crystal & symmetry & method & remark & highest zone-center phonon [cm-1] \\
\hline
Cs$_{28}$V$_7$GeSbS$_{36}$ & C2/m & ML-r²SCAN & without LO-TO splitting & 502 \\
Mg$_{31}$ZnO$_{32}$ (magnesium zinc oxide) & Pm$\bar{3}$m & ML-r2SCAN+U & without LO-TO splitting & 623 \\
Li$_2$ZnIn$_2$Cl$_{10}$ (lithium zinc indium chloride) & P2$_1$ & ML-r2SCAN+rVV10 & without LO-TO splitting & 378 \\
Ca$_2$SnO$_2$S$_2$ & C2/m & ML-r²SCAN & without LO-TO splitting & 615 \\
CaAsMo2O7 & C2 & ML-r2SCAN+U & without LO-TO splitting & 856 \\
LiMnAlS4 & Imma & ML-r²SCAN & without LO-TO splitting & 429 \\
SmGaO3 & Pnma & ML-r²SCAN & without LO-TO splitting & 684 \\
Ag$_6$TaNbSe$_8$ (silver tantalum niobium selenide) & P$\bar{4}$m2 & ML-r2SCAN+rVV10 & without LO-TO splitting & 288 \\
TcBr3 & R-3m & ML-r2SCAN+rVV10 & without LO-TO splitting & 289 \\
Ca$_2$Si$_3$O$_8$ & C2/m & ML-r2SCANh & without LO-TO splitting & 915 \\
BaZn2TiTaN5 & Cc & ML-HSE & without LO-TO splitting & 900 \\
Na$_2$ThAs$_2$ (sodium thorium arsenide) & P2$_1$3 & ML-r²SCAN & without LO-TO splitting & 208 \\